Estimates, from a fitted model

compound | ML-estimated conduction-band effective mass [m0]
ZrAg3Bi3S3F10: 0.69
BHg3O8PSi: 0.48
AlInZn3O6 (aluminum indium zinc oxide): 0.29
KTaS3 (potassium tantalum sulfide): 0.49
Lu3TlS3Br4: 1.1
K2SiAs2: 0.80
PCl5 [Pbcm]: 1.7
Zr0.0135Cd1.45In1.1Sn0.4365O4: 0.20
PN: 0.59
GaN0.8Sb0.2 [P63mc]: 0.14
Ba3CaSi2O8: 1.0
Cd0.95Sr0.2In1.7Sn0.15O4: 0.23
MgSb1.7As0.3S4: 0.59
InIBr2: 0.50
Al0.91B0.09N: 0.39
CdIn2KNa6Sb5: 0.17
CuLu2In3O8 (copper lutetium indium oxide): 0.39
Mn2Cd3In6S16 (manganese cadmium indium sulfide): 0.28
Zn3Te2Br2: 0.36
BaGe2Se3: 0.50
Zn2Si (zinc silicide): 0.29
Cs2ZnI4 (cesium zinc iodide): 0.42
Y0.4Lu0.6Br3 (yttrium lutetium bromide): 1.5
Cs3P (cesium phosphide): 0.37
Ca7GaBr3O7: 0.47
LuGa2P3 (lutetium gallium phosphide) [Cc]: 0.41
Cs5ZnGe2As5: 0.73
TlO: 0.56
As5Ho: 0.35
ZnGa12Sn3Se22 (zinc gallium tin selenide): 0.29
Si0.98Cu0.02: 0.36
Ba0.32HfPb0.68O3: 0.48